Neural-network predictions for known or invented materials:

Fm-3m ZrN(100) on Pm-3m LuMg(110) by ML-r²SCAN+rVV10 (remark: this method failed a lab check) => work of interfacial separation 2.08 J m-2
hexagonal CuS(0001)/fcc Ag(111) by ML-r²SCAN+rVV10 (remark: this method failed a lab check) => work of interfacial separation 1.42 J m-2